Estimates for ideal, clean interfaces

tetragonal Mo3B2(201)/monoclinic TiS3(001) interface by ML-r2SCAN+rVV10 (remark: this method failed a lab check: work of separation) -> work of separation 1.94 J/m²
cubic NiAl(111)/ferroelectric orthorhombic HfO2(100) interface by ML-r2SCAN+rVV10 (remark: this method failed a lab check: work of separation) -> work of separation 1.55 J/m²
Fm-3m ThN(111) on Pnma YCuS2(100) by ML-r2SCAN+rVV10 (remark: this method failed a lab check: work of separation) -> work of separation 1.57 J/m²
hexagonal NbN(10-10)/trigonal BaMg2Bi2(0001) interface by ML-r2SCAN+rVV10 (remark: this method failed a lab check: work of separation) -> work of separation 1.01 J/m²